Learned estimates of DFT results

Pd5PtRh4 (P4/mmm, #123) was studied in ML-DFT (r2SCAN), where its formation energy from the elements equals 0.1 eV/atom.
Within ML-r2SCAN+rVV10, Cs2K2In15Si21 (Cc, #9) is found to have a formation energy from the elements of 0.0 eV/atom.
Within ML-r2SCAN+U, Bi2MnOsO8 (C222) is found to have a formation energy from the elements of -1.4 eV/atom.
Within ML-r2SCAN+D4, GeGa2Te4 (R-3m, #166) is found to have a formation energy from the elements of -0.2 eV/atom.
KNaCF6 (P321, #150) was studied in ML-DFT (r2SCAN), where its formation energy from the elements equals -2.5 eV/atom.
UTi2S (Cmcm, #63) was studied in ML-DFT-PBEsol, where its formation energy from the elements equals -0.7 eV/atom.
Within ML-r2SCANh, Ag2ScGaTe4 (I-4) is found to have a formation energy from the elements of -0.6 eV/atom.
Within ML-DFT (r2SCAN), Rb2Pt(OH)6 (R-3) is found to have a formation energy from the elements of -1.2 eV/atom.
CsRb2YSn2Cl10 (Cm, #8) was studied in ML-r2SCAN+rVV10, where its formation energy from the elements equals -2.0 eV/atom.
Within ML-DFT (r2SCAN), V5Co3Sb3Ir10 (P4/mmm) is found to have a formation energy from the elements of -0.3 eV/atom.
Sr2CaCu9 (R-3m, #166) was studied in ML-DFT (r2SCAN), where its formation energy from the elements equals 0.0 eV/atom.
Y2Cr2BiSe8 (R-3m, #166) was studied in ML-DFT (r2SCAN), where its formation energy from the elements equals -1.1 eV/atom.